Rough figures, taken from calculations and perturbed at random

- gallium mononitride, (P<sub>N</sub>–Be<sub>Ga</sub>) defect complex: approximate HSE06 (remark: Be_Ga–P_N can rearrange into a lower defect) pairing energy for Fermi energy at the conduction band edge (isolated defects minus complex) 0.35 eV
- aluminium nitride, (Zr<sub>Al</sub>–C<sub>N</sub>) defect complex: approximate HSE06 pairing energy for neutral pair from neutral constituents (isolated defects minus complex) 3.72 eV
- monoclinic zirconium(IV) oxide [P2<sub>1</sub>/c, monoclinic], (Ta<sub>Zr</sub>–C<sub>O</sub>) defect complex: approximate HSE06 pairing energy for Fermi energy at the conduction band edge (isolated defects minus complex) 0.45 eV
- hafnon (hafnium(IV) silicate), (N<sub>O</sub>–Al<sub>Si</sub>) defect complex: approximate HSE06 pairing energy for Al<sub>Si</sub><sup>-</sup> + N<sub>O</sub><sup>-</sup> ⇌ (Al<sub>Si</sub>-N<sub>O</sub>)<sup>2-</sup> (isolated defects minus complex) -1.18 eV
- 4H-carborundum [P6<sub>3</sub>mc, hexagonal], (S<sub>C</sub>–As<sub>Si</sub>) defect complex: approximate HSE06 pairing energy for As<sub>Si</sub><sup>+</sup> + S<sub>C</sub><sup>0</sup> ⇌ (As<sub>Si</sub>-S<sub>C</sub>)<sup>+</sup> (isolated defects minus complex) 1.03 eV
- beta-gallium sesquioxide, (Li<sub>Ga</sub>–F<sub>O</sub>) defect complex: approximate HSE06 pairing energy for neutral pair from neutral constituents (isolated defects minus complex) 4.14 eV
- gallium monoarsenide, (Zn<sub>Ga</sub>–Zn<sub>Ga</sub>) defect complex: approximate HSE06 pairing energy for neutral pair from neutral constituents (isolated defects minus complex) 0.29 eV
- quartz (silicon(IV) oxide) [P3<sub>2</sub>21, trigonal], (N<sub>O</sub>–Ga<sub>Si</sub>) defect complex: approximate HSE06 pairing energy for Ga<sub>Si</sub><sup>-</sup> + N<sub>O</sub><sup>-</sup> ⇌ (Ga<sub>Si</sub>-N<sub>O</sub>)<sup>2-</sup> (isolated defects minus complex) -1.72 eV
- zinc telluride, (N<sub>Te</sub>–Al<sub>Zn</sub>) defect complex: approximate HSE06 pairing energy for Fermi energy at the valence band edge (isolated defects minus complex) 1.11 eV
- c-diindium trioxide, (W<sub>In</sub>–Ge<sub>In</sub>) defect complex: approximate HSE06 pairing energy for Ge<sub>In</sub><sup>+</sup> + W<sub>In</sub><sup>3+</sup> + 2 e⁻ ⇌ (Ge<sub>In</sub>-W<sub>In</sub>)<sup>2+</sup> (isolated defects minus complex) -0.19 eV
- elemental silicon, (C<sub>i</sub>–C<sub>Si</sub>) defect complex: approximate HSE06 pairing energy for Fermi energy at the conduction band edge (isolated defects minus complex) 1.45 eV
- rutile titanium(IV) oxide [P4<sub>2</sub>/mnm, tetragonal], (Mg<sub>Ti</sub>–Mg<sub>Ti</sub>) defect complex: approximate HSE06 (remark: sensitive to the host's soft mode; the host may rearrange around Mg_Ti–Mg_Ti(0)) pairing energy for Mg<sub>Ti</sub><sup>0</sup> + Mg<sub>Ti</sub><sup>0</sup> ⇌ (Mg<sub>Ti</sub>-Mg<sub>Ti</sub>)<sup>0</sup> (isolated defects minus complex) 1.32 eV